Predictions of a model fitted to DFT (not simulated directly):

We ran ML-r²SCAN+rVV10 on amorphous Ge54Ti28Hf18 oxide (remark: a learned potential made the glass) and found that its formation energy is -2.51 eV/atom.

We ran ML-r2SCAN on Al83La11Mg6 amorphous alloy (remark: a learned potential made the glass) and found that its formation energy is -0.09 eV/atom.

When a-Sb27Ge6Te67 is calculated with ML-r²SCAN+rVV10 (remark: a learned potential made the glass), the formation energy is 0.03 eV/atom.

We ran ML-r²SCAN+rVV10 on a-Al0.68Ga0.19Hf0.07La0.06O0.556N0.653 (remark: a learned potential made the glass) and found that its formation energy is -2.04 eV/atom.

We ran ML-r2SCAN on a-Si90B5Mo5 (remark: a learned potential made the glass) and found that its formation energy is 0.27 eV/atom.

When amorphous 37.5B2O3–52.9SiO2–9.6P2O5 (mol%) is calculated with ML-r²SCAN+rVV10 (remark: a learned potential made the glass), the formation energy is -2.65 eV/atom.

When amorphous 80.2TiO2–14.4Y2O3–5.4B2O3 (mol%) is calculated with ML-r²SCAN+rVV10 (remark: a learned potential made the glass), the formation energy is -3.40 eV/atom.

We ran ML-r²SCAN+rVV10 on a-Ge14Se40Y46 (remark: a learned potential made the glass) and found that its formation energy is -1.53 eV/atom.

We ran ML-r²SCAN+rVV10 on amorphous 82.4SiO2–10Al2O3–7.6P2O5 (mol%) (remark: a learned potential made the glass) and found that its formation energy is -2.90 eV/atom.

We ran ML-r²SCAN+rVV10 on a-Ge38Se48Te14 (remark: a learned potential made the glass) and found that its formation energy is -0.13 eV/atom.

When amorphous 60In2O3–40HfO2 (mol%) is calculated with ML-r²SCAN+rVV10 (remark: a learned potential made the glass), the formation energy is -2.32 eV/atom.

We ran ML-r²SCAN+rVV10 on a-In0.57B0.32Zr0.11O0.622N0.622 (remark: a learned potential made the glass) and found that its formation energy is -1.40 eV/atom.

We ran ML-r²SCAN+rVV10 on a-Si44Ge33Se23 (remark: a learned potential made the glass) and found that its formation energy is 0.01 eV/atom.

When amorphous 52.8WO3–22.7In2O3–24.5HfO2 (mol%) is calculated with ML-r²SCAN+rVV10 (remark: a learned potential made the glass), the formation energy is -2.40 eV/atom.

We ran ML-r²SCAN+rVV10 on amorphous 93.6HfO2–6.4Lu2O3 (mol%) (remark: a learned potential made the glass) and found that its formation energy is -3.75 eV/atom.

We ran ML-r²SCAN+rVV10 on amorphous 48SiO2–35ZrO2–17TiO2 (mol%) (remark: a learned potential made the glass) and found that its formation energy is -3.24 eV/atom.

When amorphous Si75P13Cr12 oxide is calculated with ML-r²SCAN+rVV10 (remark: a learned potential made the glass), the formation energy is -2.80 eV/atom.

We ran ML-r²SCAN+rVV10 on amorphous Hf78Ta22 oxide (remark: a learned potential made the glass) and found that its formation energy is -3.57 eV/atom.

When a-K0.38Zr0.38Y0.24O0.524N0.524 is calculated with ML-r²SCAN+rVV10 (remark: a learned potential made the glass), the formation energy is -2.21 eV/atom.

We ran ML-r²SCAN+rVV10 on amorphous Hf48La26Mg21P5 oxide (remark: a learned potential made the glass) and found that its formation energy is -3.57 eV/atom.

We ran ML-r2SCAN on Y79Si12Cu9 amorphous alloy (remark: a learned potential made the glass) and found that its formation energy is -0.13 eV/atom.

We ran ML-r2SCAN on Fe78B17P5 amorphous alloy (remark: a learned potential made the glass) and found that its formation energy is 0.00 eV/atom.

We ran ML-r²SCAN+rVV10 on amorphous 42.2K2O–30.2La2O3–27.6TiO2 (mol%) (remark: a learned potential made the glass) and found that its formation energy is -2.96 eV/atom.

We ran ML-r2SCAN on Ca44Al35Si21 amorphous alloy (remark: a learned potential made the glass) and found that its formation energy is -0.27 eV/atom.